Task: estimate the ML-r²SCAN result for La₄PrGa₃Fe₄N₈ [No. 156].
Answer: bulk modulus 127 GPa

Q: What does ML-r²SCAN give for RbCs2Pt8 [P63/mmc]?
A: The bulk modulus is 104 GPa.

Task: estimate the ML-r²SCAN result for Sc12V2Fe11Pd2 [Cmcm].
Answer: bulk modulus 89 GPa

Task: estimate the ML-r²SCAN result for Ni₂CoCu₈ [No. 123].
Answer: bulk modulus 174 GPa

Task: estimate the ML-r²SCAN result for Cr₅PtPd₄ [No. 44].
Answer: bulk modulus 151 GPa

Q: What does ML-r2SCAN+rVV10 give for NiAuSb [No. 216]?
A: The bulk modulus is 134 GPa.

Q: What does ML-r2SCAN+rVV10 give for Y₂Zr₂GaSb [No. 107]?
A: The bulk modulus is 81 GPa.

Q: What does ML-r2SCAN+U give for V2Ni3As4H18N6O18 [P21/m]?
A: The bulk modulus is 53 GPa.

Q: What does ML-r²SCAN give for Li₃CuGa₂Ti₂Ge₈N₁₆ [No. 6]?
A: The bulk modulus is 163 GPa.

Task: estimate the ML-r2SCAN+D4 result for K₂NaLiSO [No. 2].
Answer: bulk modulus 28.4 GPa

Task: estimate the ML-r²SCAN result for V₂Co₃Pt [No. 166].
Answer: bulk modulus 189 GPa

Q: What does ML-r2SCAN+rVV10 give for CrAg₂₆BiTe₄ [No. 55]?
A: The bulk modulus is 81 GPa.

Q: What does ML-r²SCAN give for Sc₂BeS [No. 63]?
A: The bulk modulus is 93 GPa.

Task: estimate the ML-r²SCAN result for VCrB₄ [No. 146].
Answer: bulk modulus 260 GPa

Task: estimate the ML-r²SCAN result for NiPd₂Te₂ [No. 150].
Answer: bulk modulus 104 GPa

Q: What does ML-r²SCAN give for CaMg₂Au₂ [No. 139]?
A: The bulk modulus is 63 GPa.